Properties predicted by machine learning for real and hypothetical materials (not calculations):

With ML-r2SCAN meta-GGA, we obtain for Ba2Ti3O8 in C2/m, #12 a high-frequency dielectric constant ε∞ (r2SCAN) of 4.50.
With ML-r2SCAN+rVV10, we obtain for an Y (0001) contact to single-layer SnSe2 an unrelaxed separation energy per unit area of 7.39 J/m^2.
Calculations on a Cr_P center in ZnP2 (zinc diphosphide) in P4_32_12, #96 with ML-r2SCAN with HSE06 band edges (remark: further charges may be stable) yield a charge-state transition level (0/1-) referenced to the VBM of 1.29 eV.
With ML-r2SCAN meta-GGA, we obtain for NaAl2In2Ag3Te8 in Pm, #6 a shear modulus of 12.6 GPa.
With ML-r2SCAN meta-GGA, we obtain for Nb3Sb in contact with SiGe (110) an interfacial energy per unit area (γ_int) of 0.70 J/m^2.
Calculations on the AlGaAs (Al fraction 0.375)/InP interface on GaP0.375Sb0.625(110) with ML-HSE06 + SOC (remark: this method failed a lab check) yield a CBO (InP − Al0.375Ga0.625As) of -0.10 eV.
Calculations on In0.9375Ga0.0625As/Cd0.875Mg0.125S0.625Se0.375 on InP(001) with ML-HSE06 + SOC (remark: this method failed a lab check) yield a VBO (In0.9375Ga0.0625As − Cd0.875Mg0.125S0.625Se0.375) of 1.30 eV.
With ML-r2SCAN+rVV10 with HSE06 band edges, we obtain for P4/mmm TiAl(110) on Ima2 Sr2In2O5(100), fit 2 (remark: this method failed a lab check) an n-type Schottky barrier of 0.15 eV.
With ML-r2SCAN and r2SCAN+rVV10, we obtain for GaSbS4 in P2/m a static εr of 16.8.
With ML-r2SCAN on a learned potential's paths, we obtain for Ta migration by the interstitial mechanism in Ta5Rh4Ir in P4/mmm (path: the easiest) an Em of 0.64 eV.
Calculations on Al on La's site in La2O3 in P-3m1 with ML-HSE06 hybrid DFT (remark: further charges may be stable) yield a charge-state transition level (0/1-) referenced to the VBM of 4.84 eV.
Calculations on Al2O3 with a crystalline Mo3WC4 metal gate with ML-r2SCAN meta-GGA (remark: a learned potential made the glass; this method failed a lab check) yield an EWF of 4.23 eV.
With ML-r2SCAN with hybrid band edges, we obtain for amorphous Sr0.6Ta0.4O1.6 on monolayer WS2 (remark: a learned potential made the glass; this method failed a lab check) a conduction-edge offset (Sr0.6Ta0.4O1.6 minus WS2) of 3.11 eV.
With ML-r2SCAN meta-GGA, we obtain for a (10-14) slab of CoV3W2Te12 in P3m1, #156 a surface energy of 0.29 J/m^2.
With ML-r2SCAN meta-GGA, we obtain for In6S7 (hexaindium heptasulfide) in P2_1/m, #11 a B0 of 43.1 GPa.
With ML-DD-RSH-CAM with spin-orbit coupling, we obtain for In2P3N7 in C2/c, #15 an estimated bandgap of 3.51 eV.